Estimated by a model fitted to DFT

Calculations on Li on Si's site next to interstitial H in β-Si3N4 (space group P63/m) with ML-estimated HSE06 (remark: shallow levels aren't counted) yield a (1+/0) CTL below the CBM of 5.54 eV.
With ML-estimated HSE06, we obtain for the Sr_{Al}–Zn_{Al} center in α-Al2O3 (space group R-3c, rhombohedral) (remark: shallow levels aren't counted) a (1+/0) CTL below the CBM of 7.35 eV.